# Surrogate-model predictions for materials that may not exist (not first-principles results)

FeAu4 [C2/m] | ML-r2SCAN | plasma frequency 5.53 eV
GaBiS₃ [P3₁] | ML-r2SCAN+rVV10 | hole mass 1.75 m_e
SnPd₆Al (100) surface [P4/mmm] | ML-r2SCAN | work function 4.62 eV
amorphous Si52La39Mg9 oxide | ML-r2SCAN (remark: a learned potential made the glass) | formation energy -3.28 eV/atom
In₂ZnSr₅ [I4/mcm] | ML-r2SCAN | shear modulus 10.2 GPa
Ni₆CoY [Pmmn] | ML-PBEsol | resistivity at 300 K 14.0 μΩ cm
non-crystalline zirconium strontium oxynitride (Sr/(Zr+Sr) = 0.26, N/(N+O) = 0.08) | ML-r2SCAN+rVV10 (remark: a learned potential made the glass) | density 5.12 g/cm³
Cr₂BiGdO₈ [P-4m2] | ML-HSE06 | predicted band gap 1.65 eV
Zn₂BaSi₂O₇ [Cmcm], nitrogen-on-oxygen substitution (N_O) | ML-DD-RSH-CAM (remark: further charges may be stable) | transition level above valence band (0/-1) 4.26 eV
Zn₄MgS₅ [P3m1] | ML-HSE06 | predicted band gap 3.46 eV
C dissolved in W at 500 K | ML-r2SCAN | free energy of segregation to grain boundaries -2.85 eV
Nb₂TaP₃O₁₅ [P2₁/c] | ML-r2SCAN+U | energy of formation -2.77 eV per atom
MnTi on amorphous ZrO2 | ML-r2SCAN (remark: a learned potential made the glass) | unrelaxed work of separation 3.98 J/m²
Pd₂K₂Ge [Immm] | ML-r2SCAN | predicted band gap 0.00 eV
Y₂Ba₂O₅ [P2₁/m] | ML-r2SCAN+U | bulk modulus 89 GPa
Ga₂BaGeSe₆ [P1] | ML-HSE06 | electronic permittivity 6.20
Cr₂ScTlO₈ [P-3m1] | ML-r2SCAN | predicted band gap 2.69 eV
Ag2InAlTe4 [I-4], Pt on Al's site | ML-r2SCAN+rVV10 with HSE06 band edges (remark: further charges may be stable) | transition level above valence band (0/-1) 0.70 eV
TiN(001) on top of ZrSiO₄(100) | ML-r2SCAN+rVV10 with HSE06 band edges | electron barrier 1.19 eV
Ag₅Se₃ (114) surface [P-1] | ML-r2SCAN+D4 | work function 5.39 eV
Pt₂BNS₂ [P2₁], temperature: 300 | ML-r2SCAN+rVV10 | mean lattice thermal conductivity with one isotope of each element at 300 K by the Boltzmann equation in r2SCAN 52 W/(m K)
amorphous Si51Sc29Ta16Ti4 oxide | an ML model of a learned potential | density 3.53 g/cm³
non-crystalline Sn₀.₆₈Mg₀.₂₅Zn₀.₀₇O₁.₆₈ | ML-r2SCAN+rVV10 (remark: a learned potential made the glass) | formation energy -1.97 eV/atom
HfTaC2 [R-3m], (10-14) surface | ML-r2SCAN | surface energy 1.76 J/m²
CaF2 [Fm-3m], (111) surface | an ML model of the study of adsorption in HSE06 (starting from r2SCAN+rVV10's structures) | adsorption energy of CO by HSE06 0.03 eV
non-crystalline Sb₀.₂₄Te₀.₅₄Se₀.₂₂ | ML-r2SCAN+rVV10 (remark: a learned potential made the glass) | Young's modulus 20.2 GPa
ErLuO2(O2) [Cm] | ML-r2SCAN | bulk modulus 171 GPa
ScVB4 [P6/mmm], (10-12) surface | an ML model of the study of adsorption in HSE06 (starting from r2SCAN's structures) | adsorption energy of H by HSE06 -1.18 eV
PbMg3(CO3)4 [R32] | ML-r2SCAN | mean electron mass 2.44 electron masses
non-crystalline Ta₀.₇₅La₀.₂₅O₂.₂₅ | ML-r2SCAN+rVV10 (remark: a learned potential made the glass) | density 7.42 g/cm³
CsHf5Ta2N8 [R-3m] | ML-r2SCAN | energy of formation -1.58 eV per atom
Y₇S₈ [Cmcm] | ML-r2SCAN+rVV10 | bulk modulus 89 GPa